Estimated by a model fitted to DFT

HfO2 (space group Pca21), Li on Hf's site next to Y on Hf's site; ML-estimated HSE06; binding energy Eb (Li_Hf^0 + Y_Hf^-1 -> (Li_Hf-Y_Hf)^-1, > 0 is attractive): 0.6 eV